About these data: all values are estimated by a machine-learned model of the named method and are neither calculated nor measured. Some random noise has been added.

For the Re-on-Ge substitution next to one Cu atom in an interstitial position in Ge (remark: all defects neutral), the pairwise binding energy at the surrogate HSE06 level of theory is 1.1 eV.
The surrogate HSE06 functional places the neutral complex binding energy for Zn at an interstitial site immediately neighbouring a single Mo atom replacing Sn in SnO2 at about 1.29 eV.
Surrogate HSE06 predicts the pairwise binding energy for one Au atom in place of a host Ge atom paired with the Li_Ge substitutional defect at nearest-neighbour distance in SiGe (remark: all defects neutral) to be 0.34 eV.
At the surrogate r2SCAN level, the work of separation (relaxed separated slabs minus the joined interface, per unit area, with the impurity on its preferred side) for YF3(001) (β-YF3 structure) covered first with Cl at an areal density of 2.3 nm^-2 and then with Ag(111) (remark: not checked against measurements) is 0.4 J/m2.
We report the surrogate HSE06 pair binding energy (energy of the isolated neutral defects minus that of the neutral pair) for the W_i defect immediately neighbouring substitutional Ba on the Ge site in SiGe, ordered as zinc blende (the real alloy is random) as about 2.4 eV.
Here the binding energy for a defect pair in θ-Al2O3 with the Mo interstitial next to Si substituting for Al (remark: all defects neutral) is given by surrogate HSE06 as 0.84 eV.
